Machine-learning estimates, not calculations

ML-HSE06 run on 4H-CSi (space group P6_3mc, hexagonal), substitutional Be impurity at the Si site adjacent to a substitutional Sc impurity at the C site (Be_{Si}–Sc_{C}) finished: E_bind (Be_{Si} (q = -1) + Sc_{C} (q = +2) → (Be_{Si}-Sc_{C}) (q = +1), isolated defects minus complex) = 3.41 eV